RbHf2N3 [Cmcm] by ML-DFT (r2SCAN) -> hole mass 0.8 m_e
BaMg9Cd2O12 [Pnma] by ML-DFT (r2SCAN) -> formation energy -2.6 eV per atom
interface between Ir(001) and CaF2(110) by ML-r2SCAN+rVV10 with HSE06 band edges -> electron barrier 4.9 eV
TiN0.19Te1.71/Si3Ge interface by ML-r2SCAN with hybrid band edges (remark: a learned potential made the glass; this method failed a lab check) -> electron barrier 0.9 eV
I4/mmm TiAl3(101) on P-4m2 AlInP2(100) [zincblende (110)] by ML-r2SCAN+rVV10 with HSE06 band edges (remark: this method failed a lab check) -> electron barrier 0.9 eV
In3PtAl3Sn2 [P-62m] by ML-DFT (r2SCAN) -> formation energy -0.1 eV per atom
PtSi64 [R-3m], H in an interstitial position (H_i) by an ML model of the study of a defect (r2SCAN, against HSE06's band edges) (remark: further charges may be stable) -> defect's formation energy in mid-gap, under the growth that favours it 1.5 eV
LaSBr [Pbca] by ML-DFT (r2SCAN) -> shear modulus 23 GPa